The numbers that follow are not calculations or measurements: all are machine-learned estimates of what the specified method would give. Some random noise has been added.

If surrogate r2SCAN is used for Ga occupying one Si site placed at the LaGe-on-Si(111) interface (remark: an idealized interface), the resulting interface segregation energy (referenced to the dopant inside the semiconductor, negative if the best interface site attracts it) is -0.8 eV.
The table lists the surrogate HSE06 pairing energy (positive = bound) for neutral pair from neutral constituents for a silver-on-gallium substitution paired with a chromium-on-gallium substitution in GaAs as about 0.5 eV.
In this work, the binding energy (positive if they attract) (between neutral defects) for fluorine in an interstitial position complexed with aluminum in an interstitial position in C-type Y2O3 at the surrogate HSE06 level is 5.4 eV.
Modelling an Ag_B-Cr_i pair in cubic BAs (F-43m) with surrogate HSE06, one finds that the binding energy (positive if they attract) (between neutral defects) is 2.19 eV.
Within the surrogate HSE06 approximation, the binding energy (positive if they attract) (between neutral defects) for a vacancy of Zn next to interstitial Cr in zinc-blende ZnS (F-43m) takes the value about 5.99 eV.
We report the surrogate HSE06 E_bind (isolated defects minus complex) for neutral defects for a nearest-neighbor Bi(N)–Ag(i) pair in wurtzite gallium(III) nitride (P63mc) as about 0.4 eV.
System: a single Ti interstitial where TiAl3 meets Si(111) (remark: an idealized interface); functional: surrogate r2SCAN; energy of segregation (dopant at the optimal interface site minus dopant in the semiconductor): -1.6 eV.
Within surrogate HSE06, the E_b (neutral pair from neutral constituents, energy cost of separating the pair) for the complex formed by Hf at an interstitial site and Ru at an interstitial site (Hf_i–Ru_i) in α-germanium comes to 1.6 eV.
Going by surrogate HSE06, the complex binding energy for neutral pair from neutral constituents (positive if bound) for a complex of a substitutional Ti dopant and Na in an interstitial position (Ti_Ge–Naᵢ) in germanium (Ge) should be 0.6 eV.
According to surrogate r2SCAN, the segregation energy per dopant atom for P at a site normally held by Si placed at the PdGa5-on-Si(110) interface (remark: an idealized interface) equals -0.9 eV.
For the interfacial work of separation (both surfaces relaxed, impurity retained by the one that binds it more strongly) of Bi(0001) deposited over a sheet density of 2.3e14 S atoms per cm² on Pd2Si(10-11) (Fe2P type) (remark: not checked against measurements), surrogate r2SCAN yields 0.25 J m⁻².
The surrogate r2SCAN result for the interfacial segregation energy of one Cl atom in an interstitial position at the interface between LaRu2 (relaxed from COD 1523459) and Ge(001) (remark: an idealized interface) is -4.64 eV.
With the surrogate HSE06 functional, the pair binding energy (> 0 is attractive) for neutral defects for vanadium on In's site next to interstitial Sc in InGaZnO4 (P2/m, an ordered alloy) works out to 0.9 eV.
The association energy (> 0 is attractive) for neutral pair from neutral constituents obtained with surrogate HSE06 for the Si(O)–Na(i) complex in tetragonal TiSrO3 is 1.1 eV.
